ML-r2SCAN gives ZrNiGa2 [#216] an unscreened Drude ħω_p of 3.2 eV.
ML-r2SCAN gives HfZr12Ge3 [#123] an unscreened Drude ħω_p of 3.0 eV.
ML-r2SCAN gives Hf2ScFe6 [#191] an unscreened Drude ħω_p of 3.5 eV.
ML-r2SCAN predicts that V6GeP [#200] has an unscreened Drude ħω_p of 3.2 eV.
ML-r2SCAN+rVV10 predicts that Nb6Mo22As7P7S28 [#65] has an unscreened Drude ħω_p of 1.9 eV.
ML-r2SCAN+rVV10 gives TiS2 [#186] an unscreened Drude ħω_p of 1.2 eV.
ML-r2SCAN gives Tm3ZnTc6Pt3 [#189] an unscreened Drude ħω_p of 3.2 eV.
ML-r2SCAN gives YLa4Co4 [#87] an unscreened Drude ħω_p of 2.4 eV.
ML-r2SCAN predicts that Hf5Ti3S [P63/mcm] has an unscreened Drude ħω_p of 2.1 eV.
ML-r2SCAN+rVV10 predicts that AgAs2 [#139] has an unscreened Drude ħω_p of 6.6 eV.
ML-r2SCAN gives HfTiN [#58] an unscreened Drude ħω_p of 3.8 eV.
ML-r2SCAN predicts that Zr4NbMg3 [#140] has an unscreened Drude ħω_p of 2.7 eV.